Estimated by a model fitted to DFT

With ML-predicted HSE06, we obtain for K in place of one Zr atom paired with an Y_Zr substitution in HfZrO4 in Pc (an ordered alloy) (remark: shallow levels aren't counted) a thermodynamic -2/-4 level above the valence band of 1.93 eV.
Calculations on the Sn_Si-Si_i pair in 4H-SiC with ML-estimated HSE06 (remark: shallow levels aren't counted) yield a location of ε(+2/+1) above the valence band edge of 2.06 eV.
With surrogate HSE06, we obtain for one O atom in an interstitial position next to Cd substituting for Si in α-quartz SiO2 (remark: shallow levels aren't counted) a -1/-2 charge-state transition energy above the VBM of 4.36 eV.
Calculations on diffusing N interstitials carrying total charge +5 in HfO2 in Pca21 (polar orthorhombic) with estimated HSE06 yield a migration barrier of 1.13 eV.
Calculations on substitutional Pd on the Si sublattice diffusing with a Si vacancy in charge state 0 in silicon with estimated HSE06 yield a migration barrier of 1.28 eV.
Calculations on B replacing a Ga atom next to a Cu interstitial in β-Ga2O3 in C2/m with ML-predicted HSE06 yield a binding energy evaluated at mid-gap of 0.69 eV.